| crystal | symmetry | functional | incompressibility [GPa] |
|---|---|---|---|
| tetragonal TaPt9Zn2 | P4/mmm | ML-r²SCAN | 249 |